Surrogate-model predictions

Crystal; Method; Remark; Result
P6/mmm HfB2(0001) on P63/mmc Ti2GaN(0001); ML-predicted r²SCAN+rVV10; -; interface separation energy 8.79 J/m2
rhombohedral PdCoO₂(0001) with a TiSi₂(001) (Fddd) overlayer; ML-predicted r²SCAN+rVV10; -; interface separation energy 5.77 J/m2
film of Fe(110) on orthorhombic perovskite-structured NaTaO₃(001); ML-predicted r²SCAN+rVV10; this method failed a lab check: a work of adhesion's change between two substrates; work of interfacial separation per unit area 1.45 J/m2
C2/c Nb2O5(001) on P42/mnm SnO2(100); ML-predicted r²SCAN+rVV10; -; interface separation energy 1.03 J/m2
monoclinic NdPO₄(010) with an orthorhombic Ir₂Si(001) overlayer; ML-predicted r²SCAN+rVV10; this method failed a lab check: work of separation; interface separation energy 0.83 J/m2
cubic PtSn₂(111) with an orthorhombic HfTe₅(010) overlayer; ML-predicted r²SCAN+rVV10; -; interface separation energy 0.35 J/m2
Pt(111) on Zr-ended SrZrO3(010) (orthorhombic perovskite structure); ML-predicted r²SCAN+rVV10; this method failed a lab check: a work of adhesion's change between two substrates; work of interfacial separation per unit area 1.47 J/m2
tetragonal NbGa₃(001) with a hexagonal ZrNi₃(0001) overlayer; ML-predicted r²SCAN+rVV10; -; interface separation energy 3.51 J/m2
orthorhombic HfGeTe₄(010) with a cubic CuS₂(110) overlayer; ML-predicted r²SCAN+rVV10; this method failed a lab check: work of separation; interface separation energy 0.31 J/m2
cubic Cu₃TaSe₄(110) with a cubic KTaO₃(110) overlayer; ML-predicted r²SCAN+rVV10; -; interface separation energy 0.92 J/m2
film of CuPd(110) on N-ended δ-MoN-structured MoN(11−20); ML-predicted r²SCAN+rVV10; this method has passed no lab check, and failed one on pairs that react; work of interfacial separation per unit area 2.01 J/m2
Imm2 SrSi6N8(010) on P4/nmm LaCuOSe(101); ML-predicted r²SCAN+rVV10; -; interface separation energy 1.63 J/m2